Estimated by a model fitted to DFT

| crystal | space group | system | method | remark | result |
|---|---|---|---|---|---|
| monoclinic O2Zr | P21/c | pair made of Ga on the Zr site and In on the Zr site | ML-DFT-HSE06 | - | pair binding energy ((Ga_{Zr}–In_{Zr}) (q = +1) from Ga_{Zr} (q = +1) + In_{Zr} (q = 0), energy cost of separating the pair) 1.3 eV |
| AsGa | - | pair made of B on the Ga site and Mo on the Ga site | ML-predicted DFT-HSE06 | - | pair binding energy ((B_{Ga}–Mo_{Ga}) (q = -1) from B_{Ga} (q = 0) + Mo_{Ga} (q = -1), energy cost of separating the pair) 0.05 eV |
| zinc-blende BN | F-43m | I_{i} diffusion, +1 charge state | ML-DFT-r2SCAN | - | migration barrier 2.62 eV |
| 4H-CSi | - | pair made of As on the Si site and a K interstitial defect | ML-predicted DFT-HSE06 | - | pair binding energy (Fermi level at the valence band maximum, energy cost of separating the pair) -0.44 eV |
| Ge | - | pair made of a substitutional Te dopant and a Ge vacancy | ML-predicted DFT-HSE06 | shallow levels aren't counted | double acceptor level (1-/2-) above Ev 0.43 eV |
| alpha-Al2O3 | R-3c | pair made of S on the O site and a Ni interstitial defect | ML-predicted DFT-HSE06 | shallow levels aren't counted | acceptor level (0/1-) above Ev 7.69 eV |
| Ga2O3 | C2/m | I migration by the interstitial mechanism, β-phase, charge +1 | surrogate DFT-r2SCAN | - | migration barrier 0.35 eV |
| TeZn | - | pair made of Ag on the Zn site and C on the Te site | surrogate DFT-HSE06 | shallow levels aren't counted | double acceptor level (1-/2-) above Ev 0.52 eV |
| zircon-type HfO4Si | - | pair made of N on the O site and P on the Hf site | ML-DFT-HSE06 | - | pair binding energy ((N_{O}–P_{Hf}) (q = +3) from N_{O} (q = +2) + P_{Hf} (q = +1), energy cost of separating the pair) 0.96 eV |
| C | Fd-3m | Be on C's site next to Be on C's site | ML-estimated DFT-HSE06 | - | pair binding energy ((Be_{C}–Be_{C}) (q = -2) from Be_{C} (q = -1) + Be_{C} (q = -1), energy cost of separating the pair) 1.24 eV |
| zircon-type O4SiZr | - | pair made of Ag on the Zr site and As on the O site | ML-predicted DFT-HSE06 | - | pair binding energy (Fermi level in the middle of the gap, energy cost of separating the pair) 1.12 eV |
| GaN | - | pair made of Mg on the Ga site and Y on the Ga site | estimated DFT-HSE06 | - | pair binding energy (neutral defects, energy cost of separating the pair) 0.08 eV |
| cubic AsB | F-43m | pair made of a B-on-As antisite and Na on the B site | ML-DFT-HSE06 | shallow levels aren't counted | double acceptor level (1-/2-) above Ev 1.16 eV |
| InGaZnO4 | P2/m | Pt migration by the interstitial mechanism, ordered crystalline, charge +1 | surrogate DFT-r2SCAN | - | migration barrier 1.15 eV |
| low quartz (O2Si) | - | pair made of As on the Si site and Li on the Si site | estimated DFT-HSE06 | shallow levels aren't counted | double acceptor level (1-/2-) above Ev 3.35 eV |
| rutile GeO2 | P42/mnm | Ga_{i} diffusion, +3 charge state | ML-predicted DFT-r2SCAN | - | migration barrier 0.22 eV |